monoclinic Ba7Hf(BO3)6 (Pm, monoclinic) | ML-DFT-r2SCAN | CBM effective mass 0.81 m_0
orthorhombic thulium zinc oxide Tm2Zn2O5 (Pna21, orthorhombic) | ML-DFT-r2SCAN | CBM effective mass 0.40 m_0
monoclinic YGa(BO3)2 (C2, monoclinic) | ML-r2SCAN+rVV10 | CBM effective mass 0.58 m_0
KBa3PbBi (Pmc21) | ML-r2SCAN, without spin-orbit coupling, over all directions | CBM effective mass 0.242 m_0